Estimates from a network trained on simulations for known or invented materials

ML-r2SCAN+rVV10 shifted to the HSE06 gap run on LaHo2ScSe6 (R3, rhombohedral) finished: α_dir(589 nm) = 0.0 per μm
ML-r2SCAN+rVV10 shifted to the HSE06 gap run on C26H10F8 (P-1, triclinic) finished: α_dir(589 nm) = 0.0 per μm
ML-r2SCAN+U shifted to the HSE06 gap run on SrCr(PO4)2 (P-3, trigonal) finished: α_dir(589 nm) = 9.2 per μm
ML-r2SCAN shifted to the HSE06 gap run on NaYZnWO6 (P21, monoclinic) finished: α_dir(589 nm) = 0.0 per μm
ML-r2SCAN+rVV10 shifted to the HSE06 gap run on CsK2AgCl4 (Cmcm) finished: α_dir(589 nm) = 0.0 per μm
ML-r2SCAN+U+rVV10 shifted to the HSE06 gap run on C2H6CoO6 (P21/c, monoclinic) finished: α_dir(589 nm) = 0.0 per μm
ML-r2SCAN shifted to the HSE06 gap run on SrMnOS (Cmc21) finished: α_dir(589 nm) = 0.0 per μm
ML-r2SCAN+rVV10 shifted to the HSE06 gap run on TlCd6Se4Br5 (P-1) finished: α_dir(589 nm) = 0.0 per μm